Surrogate-model predictions

Q: What does ML-HSE06 hybrid DFT give for In on Hf's site next to La on Hf's site in HfO2 (space group Pca21)?
A: The binding energy (positive if they attract) (between neutral defects) is 0.91 eV.

Task: estimate the ML-estimated HSE06 hybrid DFT result for a Si-on-O antisite neighboring Na in an interstitial position in sinoite (Si₂N₂O).
Answer: binding energy (positive if they attract) (between neutral defects) 3.83 eV

Task: estimate the surrogate HSE06 hybrid DFT result for a Te dopant on an O site neighboring a Ti dopant on a Zr site in m-ZrO₂ (remark: shallow levels aren't counted).
Answer: transition level above valence band (+2/0) 1.98 eV

Task: estimate the estimated HSE06 hybrid DFT result for Mg on B's site next to interstitial Li in BN (space group F-43m).
Answer: binding energy (positive if they attract) (Mg_B(-1) + Li_i(+1) → Mg_B–Li_i(0)) 1.48 eV

Task: estimate the ML-HSE06 hybrid DFT result for the Ga vacancy neighboring K in an interstitial position in GaN.
Answer: binding energy (positive if they attract) (between neutral defects) 3.73 eV

Q: What does ML-predicted HSE06 hybrid DFT give for a Si dopant on an In site neighboring Na in an interstitial position in bixbyite In₂O₃ (space group Ia3̄)?
A: The binding energy (positive if they attract) (between neutral defects) is 0.08 eV.

Q: What does ML-estimated HSE06 hybrid DFT give for a Ti dopant on a Ga site neighboring an Y dopant on a Ga site in beta-Ga₂O₃?
A: The binding energy (positive if they attract) (Ti_Ga(+1) + Y_Ga(0) → Ti_Ga–Y_Ga(+1)) is 0.14 eV.

Task: estimate the surrogate HSE06 hybrid DFT result for an As dopant on a Si site neighboring a Zn dopant on a C site in 4H-SiC (space group P6₃mc) (remark: shallow levels aren't counted).
Answer: transition level above valence band (+1/0) 0.74 eV

Task: estimate the ML-estimated r2SCAN meta-GGA result for Sn migration by the interstitial mechanism in Ge (space group Fd-3m) (diamond-cubic, charge +1).
Answer: migration barrier 1.02 eV

Task: estimate the ML-r2SCAN meta-GGA result for Bi migration by the interstitial mechanism in BeO (space group P63mc) (wurtzite, charge +3).
Answer: migration barrier 2.34 eV

Task: estimate the estimated HSE06 hybrid DFT result for Cl in an interstitial position neighboring Mn in an interstitial position in Si (remark: shallow levels aren't counted).
Answer: transition level above valence band (+2/+1) 0.51 eV

Q: What does surrogate HSE06 hybrid DFT give for a C dopant on an Al site neighboring a P dopant on an Al site in alpha-Al₂O₃ (space group R3̄c) (remark: shallow levels aren't counted)?
A: The transition level above valence band (0/-1) is 4.97 eV.